Estimated by a model fitted to DFT

Q: What does ML-r2SCAN+rVV10 give for hexagonal Pt2Ge(11-21) with a cubic SrTl(111) overlayer?
A: The separation work is 2.1 J/m².

Q: What does ML-r2SCAN+rVV10 give for monoclinic Nb6C5(11-1) with a cubic AcH2(111) overlayer?
A: The separation work is 2.1 J/m².